formula; functional; remark; formation energy [eV/atom]
glassy Hf22.4Sc13.1O64.5; ML-r²SCAN+rVV10; a learned potential made the glass; -3.77
glassy B25.7Ga7.8Ge5.4O61.1; ML-r²SCAN+rVV10; a learned potential made the glass; -2.26